Surrogate-model predictions

Q: What does ML-estimated HSE06 give for a F_i interstitial beside C at a Ga site in wurtzite GaN (remark: shallow levels aren't counted)?
A: The +2/+1 thermodynamic level (from VBM) is 0.46 eV.

Q: What does ML-predicted HSE06 give for one Ti atom in place of a host Hf atom in the first coordination shell of Fe occupying one Hf site in hafnon, HfSiO4 (remark: shallow levels aren't counted)?
A: The energy of the -2/-3 transition above the valence band top is 4.64 eV.

Q: What does ML-HSE06 give for Nb on Al's site next to a vacancy of Al in α-Al2O3 (space group R-3c) (remark: shallow levels aren't counted)?
A: The ε(-1/-2) referenced to the valence band edge is 5.08 eV.

Task: estimate the estimated HSE06 result for Cl on C's site next to Cl on C's site in 4H-SiC (remark: shallow levels aren't counted).
Answer: -1/-2 thermodynamic level (from VBM) 3.11 eV

Task: estimate the ML-HSE06 result for Li on the Zr site paired with Sr substituting for Zr in monoclinic ZrO2 (space group P21/c) (remark: shallow levels aren't counted).
Answer: position of the -1/-3 level above the VBM 1.66 eV

Task: estimate the estimated HSE06 result for Sr on Zn's site next to Ti on Zn's site in zinc-blende ZnSe (remark: shallow levels aren't counted).
Answer: ε(+2/+1) referenced to the valence band edge 1.03 eV

Task: estimate the ML-estimated HSE06 result for a Nb_Si substitution beside N substituting for O in α-quartz SiO2 (remark: shallow levels aren't counted).
Answer: 0/-1 level relative to the VBM 6.44 eV

Task: estimate the surrogate HSE06 result for a complex of substitutional Li on the Hf site and Mn on the Hf sublattice at nearest-neighbour separation in polar orthorhombic HfO2 (remark: shallow levels aren't counted).
Answer: transition level above valence band (-2/-3) 1.95 eV

Q: What does estimated HSE06 give for the Co_i defect immediately neighbouring the N_i defect in orthorhombic Si2N2O (remark: shallow levels aren't counted)?
A: The ε(-2/-4) above the valence band maximum is 6.59 eV.

Task: estimate the ML-HSE06 result for the Se_N-Fe_i pair in β-Si3N4 (space group P63/m) (remark: shallow levels aren't counted).
Answer: thermodynamic -1/-3 level above the valence band 5.75 eV

Task: estimate the ML-HSE06 result for Be on Ga's site next to Si on O's site in β-Ga2O3 (remark: shallow levels aren't counted).
Answer: transition level for +1/-1 relative to the VBM 3.18 eV

Task: estimate the estimated HSE06 result for a Sc_Ce substitution beside lanthanum substituting for cerium in cubic CeO2 (remark: shallow levels aren't counted).
Answer: transition level above valence band (0/-2) 1.13 eV

Q: What does surrogate HSE06 give for the Ba_Ga-Te_As pair in zinc-blende GaAs (remark: shallow levels aren't counted)?
A: The transition level for +1/0 relative to the VBM is 0.1 eV.

Task: estimate the ML-predicted HSE06 result for Al on Si's site next to Zr on Si's site in diamond cubic Si (space group Fd-3m) (remark: shallow levels aren't counted).
Answer: position of the +1/0 level above the VBM 0.07 eV

Q: What does surrogate HSE06 give for the Se_S-Si_W pair in 2H-WS2 (space group P63/mmc) (remark: shallow levels aren't counted)?
A: The thermodynamic 0/-1 level above the valence band is 0.31 eV.

Q: What does estimated HSE06 give for the nearest-neighbour pair of the Ta_Hf substitutional defect and a single Mg atom replacing Zr in HfZrO4 (space group Pc) (an ordered alloy) (remark: shallow levels aren't counted)?
A: The -2/-3 charge-state transition energy above the VBM is 5.35 eV.